# Output of a DFT surrogate for materials that may not exist

Compound	Space group	System	Theory	Remark	Result
intermetallic CaIr$_{3}$	Pm$\bar{3}$m	-	ML-r2SCAN	-	compression modulus 204 GPa
ordered ZnSe$_{0.5}$Te$_{0.5}$	P$\bar{4}$m2	Te-on-Zn antisite defect, in the growth that favours it most	ML-r2SCAN with HSE06 band edges	further charges may be stable	formation energy for E$_{F}$ in the middle of the band gap 1.98 eV
Ca$_{3}$Ga$_{2}$P$_{4}$ (calcium gallium phosphide)	C2/c	Si on the P site, in the growth that favours it most	ML-r2SCAN with HSE06 band edges	further charges may be stable	formation energy for E$_{F}$ in the middle of the band gap 1.25 eV
TaGe$_{9}$ (tantalum germanide)	P2$_{1}$/c	-	ML-r2SCAN	-	predicted VBM–CBM gap 0.00 eV
Fm-3m Li3Sb(110) on F-43m InP(110)	-	-	ML-r2SCAN+rVV10 with HSE06 band edges	-	valence band offset E$_{v}$(film) − E$_{v}$(substrate) 1.02 eV
elemental tin	I4$_{1}$/amd	dilute limit of Sc doping	ML-r2SCAN	-	E$_{sol}$ relative to the pure solute element -0.62 eV
ReCu$_{3}$La$_{6}$P$_{3}$N$_{5}$ (10$\bar{1}$2)	P6$_{3}$/mmc	-	ML-RPBE	-	energy of hydrogen adsorption with the revised Perdew–Burke–Ernzerhof (RPBE) functional -0.80 eV
MoCuP$_{4}$SeO$_{11}$	P2$_{1}$/c	missing Cu atom	ML-HSE06	further charges may be stable	(-1/0) acceptor level above the valence band 0.99 eV
C$_{6}$H$_{14}$CuClN$_{2}$O$_{4}$	P2$_{1}$/m	-	ML-HSE06	-	predicted VBM–CBM gap 4.67 eV
TiGe$_{2}$/α-Ga$_{2}$O$_{3}$(0001) interface	-	-	ML-r2SCAN	-	interface energy -1.83 J m-2
Ag$_{2}$W$_{2}$Se$_{7}$ (silver tungsten selenide)	P$\bar{1}$	-	ML-r2SCAN	-	ε$_{inf}$ 9.9
K$_{3}$P(10$\bar{1}$0)/CuGaS$_{2}$(101), fit 2	-	-	ML-r2SCAN+rVV10 with HSE06 band edges	-	valence band offset E$_{v}$(film) − E$_{v}$(substrate) 1.34 eV
intermetallic AgZn$_{3}$Ga	Cmcm	-	ML-r2SCAN	-	formation energy per atom 0.03 eV atom⁻¹
NaBeN (sodium beryllium nitride)	I4$_{1}$/acd	(101) slab, from the bulk band edges	ML-HSE06	-	ionization potential (IP) 3.27 eV
Rh$_{2}$RuO$_{7}$ (rhodium ruthenium oxide)	P4/mbm	-	ML-r2SCAN+rVV10	-	formation energy per atom -0.83 eV atom⁻¹
LaRuS$_{3}$ (lanthanum ruthenium sulfide)	Pnma	-	ML-r2SCAN, quasi-harmonic to first order	-	r²SCAN orientation-averaged coefficient of linear thermal expansion at 300 K 10.1 ppm/K
amorphous Be1O0.61N0.26 on GaP	-	-	ML-r2SCAN with hybrid band edges	a learned potential made the glass; this method failed a lab check	CBO (barrier for electrons) 2.45 eV
CoAlO3	C2/c	-	ML-r2SCAN	-	predicted VBM–CBM gap 1.53 eV
YAl0.5In0.5O3/LaAl0.75In0.25O3 on Ca0.5Pb0.5SnO3(001)	-	-	an ML model of a dielectric-dependent hybrid + spin-orbit coupling	this method failed a lab check	conduction band offset E$_{c}$(second layer) − E$_{c}$(first layer) 0.19 eV
intermetallic YZn$_{11}$	I4$_{1}$/amd	-	ML-r2SCAN	-	compression modulus 96 GPa
Rh(100)/SrCaGe(001) stack	-	-	ML-r2SCAN+rVV10 with HSE06 band edges	this method failed a lab check	n-type barrier height 0.58 eV
Rh$_{4}$InMg$_{3}$GdN$_{3}$	P1	-	ML-r2SCAN+rVV10	-	compression modulus 146 GPa
Cs$_{3}$TlHgI$_{6}$ (cesium thallium mercury iodide)	P4/mnc	-	ML-r2SCAN	-	ε$_{inf}$ 4.11
Bi$_{3}$Ta/amorphous SiO$_{2}$ gate stack	-	-	ML-r2SCAN	a learned potential made the glass; this method failed a lab check	effective work function of the metal on the dielectric 4.11 eV
K$_{2}$Cr$_{2}$SnS$_{6}$ (potassium chromium tin sulfide)	C2/m	-	ML-r2SCAN+rVV10	-	predicted VBM–CBM gap 1.95 eV
layered perovskite praseodymium dititanate (201)	-	-	ML-r2SCAN	4f levels left out	ionization potential (IP) 6.33 eV
intermetallic Pd$_{6}$PtAu	Pmma	-	ML-r2SCAN	-	formation energy per atom -0.02 eV atom⁻¹
W6NiRh	Pm-3	(312) surface	ML-r2SCAN	-	electron work function 4.41 eV
Ru(0001)/cubic CdS(110) stack	-	-	ML-r2SCAN+rVV10 with HSE06 band edges	this method failed a lab check	n-type barrier height -0.21 eV
SnPtSe$_{2}$ (tin platinum selenide)	C2/m	-	ML-HSE06	-	predicted VBM–CBM gap 0.00 eV
crystalline CdC/amorphous HfSiO$_{4}$ gate stack	-	-	ML-r2SCAN	a learned potential made the glass	rigid work of separation 0.83 J m-2
intermetallic MgNi$_{2}$Sn$_{2}$	P4/nmm	-	ML-r2SCAN	-	plasma frequency 5.21 eV